Estimated by a model fitted to DFT

## interface between V(110) and V-terminated VB$_{2}$(0001) (aluminium diboride type)
estimated r2SCAN+rVV10 results
remark: this method has passed no lab check, and failed one on pairs that react
work of separation: 5.48 J/m²